# A fitted model's guesses for real and hypothetical materials

When the In0.1875Ga0.8125As0.4375Sb0.5625–HgCdSe (Hg fraction 0.1875) heterointerface on GaSb(110) is calculated with ML-HSE06 + SOC (remark: this method failed a lab check), the valence band offset (In0.1875Ga0.8125As0.4375Sb0.5625 relative to Hg0.1875Cd0.8125Se) is 1.10 eV.

When triclinic Be2WMoN4 [No. 2] (at 300 K) is calculated with ML-DFT (r2SCAN), the lattice thermal conductivity κ_pure of isotopically pure material is 34 W/(m·K).

We ran ML-DFT (r2SCAN) on C on N's site in GaN [P63mc] (remark: further charges may be stable) and found that its (+/0) donor level above the valence band is 0.24 eV.

We ran ML-r²SCAN+rVV10 on triclinic Ca4CeN4(01-1) surface [No. 2] and found that its VBM depth below vacuum is 2.48 eV.

We ran an ML model of a dielectric-dependent hybrid + SOC on β-AlGaO3/β-Ga2O3 on β-In0.25Ga1.75O3(001) (remark: this method failed a lab check) and found that its valence band offset (β-AlGaO3 relative to β-Ga2O3) is -0.09 eV.

When Ge on As's site in FeSi4As4 [P1] is calculated with ML-r²SCAN with HSE06 band edges (remark: further charges may be stable), the (+/0) donor level above the valence band is 0.25 eV.

When monoclinic Ba2AlSnP [No. 11] is calculated with ML-r²SCAN and r²SCAN+rVV10, the total (electronic + ionic) dielectric constant is 22.1.

We ran ML-DFT (r2SCAN) on the point defect V_Si^0 in trigonal CaSr2MgSi2O8 [No. 164] (Si-rich) and found that its formation energy is 13.45 eV.

When triclinic C26H24CuN2O12 [No. 2] is calculated with ML-hybrid DFT (HSE06), the estimated VBM–CBM gap is 3.50 eV.

We ran ML-DFT (r2SCAN) on tetragonal Y3RuSb4 [No. 129] and found that its ΔEf is -0.94 eV atom⁻¹.

When SrFe2 [I41/amd] is calculated with ML-r²SCAN, quasi-harmonic to first order, the direction-averaged linear expansion coefficient αL(300 K) computed with the r2SCAN functional is 15.1 ppm/°C.

We ran ML-DFT (r2SCAN) on triclinic Ca2Mg2Si5Ir4O24(011) surface [No. 1] (from the bulk band edges) and found that its VBM depth below vacuum is 6.49 eV.